Properties predicted by machine learning (not first-principles results):

When Cu3Ru on amorphous Al2O3 is calculated with ML-r2SCAN meta-GGA (remark: a learned potential made the glass), the unrelaxed work of separation is 1.17 J/m². We ran ML-r2SCAN meta-GGA on the RhW/a-SiO2 interface (remark: a learned potential made the glass) and found that its unrelaxed work of separation is 0.97 J/m². When the Ru3Ag/a-ZrO2 interface, with 7 interfacial O atoms per nm² is calculated with ML-r2SCAN meta-GGA (remark: a learned potential made the glass), the unrelaxed work of separation is 2.24 J/m². When the largely disordered Be3Mo/a-Al2O3 interface is calculated with ML-r2SCAN meta-GGA (remark: a learned potential made the glass), the unrelaxed work of separation is 2.99 J/m². We ran ML-r2SCAN meta-GGA on the largely disordered LuTi/a-Al2O3 interface (remark: a learned potential made the glass) and found that its unrelaxed work of separation is 4.68 J/m². We ran ML-r2SCAN meta-GGA on largely disordered Sc3Os on amorphous Al2O3 (remark: a learned potential made the glass) and found that its unrelaxed work of separation is 4.46 J/m². We ran ML-r2SCAN meta-GGA on the largely disordered Hf3Ca/a-ZrO2 interface, with 7 interfacial O atoms per nm² (remark: a learned potential made the glass) and found that its unrelaxed work of separation is 3.75 J/m². We ran ML-r2SCAN meta-GGA on the GaY/a-Al2O3 interface (remark: a learned potential made the glass) and found that its unrelaxed work of separation is 2.74 J/m². We ran ML-r2SCAN meta-GGA on the crystalline RuPb/a-HfO2 interface, with 4.5 interfacial O atoms per nm² (remark: a learned potential made the glass) and found that its unrelaxed work of separation is 1.85 J/m². We ran ML-r2SCAN meta-GGA on W3Ti on amorphous HfSiO4 (remark: a learned potential made the glass) and found that its unrelaxed work of separation is 2.27 J/m². When the largely disordered CrHf/a-HfO2 interface is calculated with ML-r2SCAN meta-GGA (remark: a learned potential made the glass), the unrelaxed work of separation is 4.16 J/m². When Hf3Ba on amorphous ZrO2 is calculated with ML-r2SCAN meta-GGA (remark: a learned potential made the glass), the unrelaxed work of separation is 2.84 J/m². When BiTi on amorphous HfSiO4 is calculated with ML-r2SCAN meta-GGA (remark: a learned potential made the glass), the unrelaxed work of separation is 0.38 J/m². We ran ML-r2SCAN meta-GGA on the LaMg/a-ZrO2 interface, with 2 interfacial O atoms per nm² (remark: a learned potential made the glass) and found that its unrelaxed work of separation is 3.78 J/m². We ran ML-r2SCAN meta-GGA on OsPd on amorphous HfO2 (remark: a learned potential made the glass) and found that its unrelaxed work of separation is 1.31 J/m². When Ta3Sb on amorphous Al2O3 is calculated with ML-r2SCAN meta-GGA (remark: a learned potential made the glass), the unrelaxed work of separation is 0.72 J/m².